# Surrogate-model predictions for known or invented materials

Q: What does ML-r²SCAN give for a dilute Gd solute in cubic molybdenum (Mo) in Im-3m, cubic?
A: The heat of solution from its element is 1.77 eV.

Q: What does ML-r²SCAN give for a dilute Sc solute in body-centered tetragonal indium metal?
A: The heat of solution from its element is -0.90 eV.

Task: estimate the ML-r²SCAN result for a dilute Nb solute in hexagonal elemental ruthenium (Ru) in P6<sub>3</sub>/mmc, hexagonal.
Answer: heat of solution from its element -0.55 eV

Task: estimate the ML-r²SCAN result for a dilute Nb solute in cubic francium (Fr) in Fm-3m, cubic.
Answer: heat of solution from its element 2.26 eV

Task: estimate the ML-r²SCAN result for a dilute Ru solute in hexagonal iridium (Ir) in P6<sub>3</sub>/mmc, hexagonal.
Answer: heat of solution from its element -0.21 eV

Task: estimate the ML-r2SCAN+rVV10 result for a dilute Pt solute in hexagonal carbon (C) in P6<sub>3</sub>/mmc, hexagonal.
Answer: heat of solution from its element 5.94 eV

Task: estimate the ML-r²SCAN result for a dilute Si solute in hexagonal titanium (Ti) in P6<sub>3</sub>/mmc, hexagonal.
Answer: heat of solution from its element -1.37 eV

Q: What does ML-r²SCAN give for a dilute Te solute in Zr in P63/mmc?
A: The heat of solution from its element is -1.09 eV.

Q: What does ML-r²SCAN give for a dilute Hf solute in cubic metallic rhodium (Rh) in Fm-3m, cubic?
A: The heat of solution from its element is -2.62 eV.

Task: estimate the ML-r²SCAN result for a dilute P solute in Al in Fm-3m.
Answer: heat of solution from its element 0.69 eV

Task: estimate the ML-r²SCAN result for a dilute La solute in tetragonal elemental tin (Sn) in I4<sub>1</sub>/amd, tetragonal.
Answer: heat of solution from its element -1.61 eV

Q: What does ML-r²SCAN give for a dilute Pt solute in cubic vanadium metal (V) in Pm-3n, cubic?
A: The heat of solution from its element is -2.30 eV.

Q: What does ML-r²SCAN give for a dilute Sr solute in face-centered cubic zinc metal?
A: The heat of solution from its element is 1.08 eV.

Q: What does ML-r²SCAN give for a dilute Ti solute in Hf in P63/mmc?
A: The heat of solution from its element is 0.21 eV.

Q: What does ML-r²SCAN give for a dilute Ni solute in W in Pm-3n?
A: The heat of solution from its element is 0.68 eV.